Estimates, from a fitted model

ML-estimated band gap [electron-volts]:
LuMnYbCoS6 is 0.86
Pmn21 Sr2Ge5N8 is 3.11
bismuth lanthanum cobalt oxide (Bi0.3La0.7CoO3) is 0.94
NaMn(WO4)2 is 2.42
silver manganese fluoride (AgMn2F5) is 5.22
zinc tin sulfide (Zn0.94Sn0.06S) is 3.24
barium sodium fluoride (BaNaF3) (Pm-3m) is 10.13
Pnma YbLaS2.7Se0.3 is 1.84